interface of β-(Al0.75Ga0.25)2O3 with β-(Al0.375Ga0.625)2O3 grown on β-In0.25Ga1.75O3(001) by an ML model of a dielectric-dependent hybrid + SOC (remark: this method failed a lab check) -> band offset CBM(β-Al0.75Ga1.25O3) − CBM(β-Al1.5Ga0.5O3) -0.62 eV
interface of β-Ga2O3 with β-(Al0.75Ga0.25)2O3 grown on β-Al1.5Ga0.5O3(−201) by an ML model of a dielectric-dependent hybrid + SOC (remark: this method failed a lab check) -> band offset CBM(β-Al1.5Ga0.5O3) − CBM(β-Ga2O3) 1.34 eV
interface of Sr0.5Ca0.5SnO3 with SrSnO3 grown on SrZr0.75Sn0.25O3(001) by an ML model of a dielectric-dependent hybrid + SOC (remark: this method failed a lab check) -> band offset CBM(SrSnO3) − CBM(Sr0.5Ca0.5SnO3) -0.13 eV
Ba0.5Sr0.5HfO3/NaTa0.5Sb0.5O3 on SrTiO3(001) by an ML model of a dielectric-dependent hybrid + SOC (remark: this method failed a lab check) -> band offset CBM(NaTa0.5Sb0.5O3) − CBM(Ba0.5Sr0.5HfO3) -0.94 eV
interface of Ba0.5Sr0.5Hf0.5Sn0.5O3 with K0.5Na0.5Ta0.5Nb0.5O3 grown on PbZrO3(001) by an ML model of a dielectric-dependent hybrid + SOC (remark: this method failed a lab check) -> band offset CBM(K0.5Na0.5Ta0.5Nb0.5O3) − CBM(Ba0.5Sr0.5Hf0.5Sn0.5O3) -2.88 eV
interface of β-AlIn0.5Ga0.5O3 with β-Al1.5In0.25Ga0.25O3 grown on β-Al0.75Ga1.25O3(001) by an ML model of a dielectric-dependent hybrid + SOC (remark: this method failed a lab check) -> band offset CBM(β-Al1.5In0.25Ga0.25O3) − CBM(β-AlIn0.5Ga0.5O3) 0.83 eV
interface of PbHf0.5Ti0.5O3 with Ba0.5Sr0.5HfO3 grown on AgNbO3(001) by an ML model of a dielectric-dependent hybrid + SOC (remark: this method failed a lab check) -> band offset CBM(Ba0.5Sr0.5HfO3) − CBM(PbHf0.5Ti0.5O3) 1.47 eV
interface of BiScO3 with NaTa0.5Nb0.5O3 grown on BiAl0.5Lu0.5O3(001) by an ML model of a dielectric-dependent hybrid + SOC (remark: this method failed a lab check) -> band offset CBM(NaTa0.5Nb0.5O3) − CBM(BiScO3) -0.70 eV